# Values estimated by a neural network for possibly hypothetical materials

Within ML-r2SCAN+rVV10, amorphous TiO2/La2O3-doped ZnO (19.6 mol% TiO2 and 3.1 mol% La2O3) (remark: a learned potential made the glass) is found to have a Young's modulus (Y) of 93 GPa.

Within ML-r2SCAN+rVV10, amorphous Si0.89Zn0.11O0.31N1.05 (remark: a learned potential made the glass) is found to have a Young's modulus (Y) of 203 GPa.

Within ML-r2SCAN, amorphous Fe71P15B14 (remark: a learned potential made the glass; the modulus is about 15% above a fully relaxed glass's) is found to have a Young's modulus (Y) of 163 GPa.

amorphous In2O3-MgO (42.9 mol% In2O3, balance MgO) was studied in ML-r2SCAN+rVV10 (remark: a learned potential made the glass), where its Young's modulus (Y) equals 115 GPa.

Within ML-r2SCAN+rVV10, amorphous SiO2-SrO (34 mol% SrO, balance SiO2) (remark: a learned potential made the glass) is found to have a Young's modulus (Y) of 62 GPa.

amorphous Si72Bi28 oxide was studied in ML-r2SCAN+rVV10 (remark: a learned potential made the glass), where its Young's modulus (Y) equals 56 GPa.

amorphous In69Ge19Zn12 oxide was studied in ML-r2SCAN+rVV10 (remark: a learned potential made the glass), where its Young's modulus (Y) equals 101 GPa.

amorphous In2O3-SnO2-Ga2O3-Al2O3 (36.5 mol% In2O3, 12.7 mol% Ga2O3 and 9.5 mol% Al2O3, balance SnO2) was studied in ML-r2SCAN+rVV10 (remark: a learned potential made the glass), where its Young's modulus (Y) equals 118 GPa.

amorphous Sc2O3-Nb2O5 (29 mol% Nb2O5, balance Sc2O3) was studied in ML-r2SCAN+rVV10 (remark: a learned potential made the glass), where its Young's modulus (Y) equals 123 GPa.

amorphous Si0.78Zr0.17B0.05O1.39N0.39 was studied in ML-r2SCAN+rVV10 (remark: a learned potential made the glass), where its Young's modulus (Y) equals 95 GPa.

Within ML-r2SCAN+rVV10, amorphous Sb33Ge29Se38 (remark: a learned potential made the glass) is found to have a Young's modulus (Y) of 29.7 GPa.

Within ML-r2SCAN+rVV10, amorphous Si53B32P12W3 oxide (remark: a learned potential made the glass) is found to have a Young's modulus (Y) of 47.0 GPa.

Within ML-r2SCAN+rVV10, amorphous Ge21P10Te44Sb25 (remark: a learned potential made the glass) is found to have a Young's modulus (Y) of 25.7 GPa.

Within ML-r2SCAN+rVV10, amorphous C62Ge38 (ρ = 2.924 g/cm³) (remark: a learned potential made the glass) is found to have a Young's modulus (Y) of 275 GPa.

amorphous HfO2-Al2O3-Sc2O3-ZrO2 (11.2 mol% Al2O3, 7.1 mol% Sc2O3 and 7.1 mol% ZrO2, balance HfO2) was studied in ML-r2SCAN+rVV10 (remark: a learned potential made the glass), where its Young's modulus (Y) equals 150 GPa.

Within ML-r2SCAN+rVV10, amorphous In37Al32Nb31 oxide (remark: a learned potential made the glass) is found to have a Young's modulus (Y) of 108 GPa.

Within ML-r2SCAN+rVV10, amorphous Ta44W42Zr14 oxide (remark: a learned potential made the glass) is found to have a Young's modulus (Y) of 59 GPa.

amorphous Te63Ga19Ge18 was studied in ML-r2SCAN+rVV10 (remark: a learned potential made the glass), where its Young's modulus (Y) equals 25.0 GPa.

amorphous Si0.93Al0.07O1.43N0.36 was studied in ML-r2SCAN+rVV10 (remark: a learned potential made the glass), where its Young's modulus (Y) equals 102 GPa.

Within ML-r2SCAN+rVV10, amorphous Se46Ge25As18Sb11 (remark: a learned potential made the glass) is found to have a Young's modulus (Y) of 23.7 GPa.

Within ML-r2SCAN, amorphous Mo80Fe15P5 (remark: a learned potential made the glass; the modulus is about 15% above a fully relaxed glass's) is found to have a Young's modulus (Y) of 168 GPa.

amorphous Ge5Te60Se35 was studied in ML-r2SCAN+rVV10 (remark: a learned potential made the glass), where its Young's modulus (Y) equals 17.4 GPa.

Within ML-r2SCAN, amorphous Ti62Hf38 (remark: a learned potential made the glass; the modulus is about 15% above a fully relaxed glass's) is found to have a Young's modulus (Y) of 84 GPa.

Within ML-r2SCAN+rVV10, amorphous Ta2O5-B2O3-HfO2 (27.6 mol% HfO2 and 25 mol% B2O3, balance Ta2O5) (remark: a learned potential made the glass) is found to have a Young's modulus (Y) of 83 GPa.

amorphous In56Sb24Zn11Si9 oxide was studied in ML-r2SCAN+rVV10 (remark: a learned potential made the glass), where its Young's modulus (Y) equals 102 GPa.

amorphous In0.96Bi0.04O1.5 was studied in ML-r2SCAN+rVV10 (remark: a learned potential made the glass), where its Young's modulus (Y) equals 105 GPa.

amorphous Zr69Al31 oxynitride with 36% N was studied in ML-r2SCAN+rVV10 (remark: a learned potential made the glass), where its Young's modulus (Y) equals 152 GPa.

Within ML-r2SCAN+rVV10, amorphous Y2O3-La2O3-HfO2 (23.3 mol% La2O3 and 5.8 mol% HfO2, balance Y2O3) (remark: a learned potential made the glass) is found to have a Young's modulus (Y) of 101 GPa.

amorphous Ta66Ga34 oxide was studied in ML-r2SCAN+rVV10 (remark: a learned potential made the glass), where its Young's modulus (Y) equals 88 GPa.

amorphous La72Ni16Zr12 oxide was studied in ML-r2SCAN+rVV10 (remark: a learned potential made the glass), where its Young's modulus (Y) equals 85 GPa.

Within ML-r2SCAN+rVV10, amorphous SiO2/Ga2O3/HfO2-doped ZnO (12.7 mol% SiO2, 5.8 mol% Ga2O3 and 3.2 mol% HfO2) (remark: a learned potential made the glass) is found to have a Young's modulus (Y) of 91 GPa.

Within ML-r2SCAN+rVV10, amorphous WO3-doped ZrO2 (13 mol% WO3) (remark: a learned potential made the glass) is found to have a Young's modulus (Y) of 120 GPa.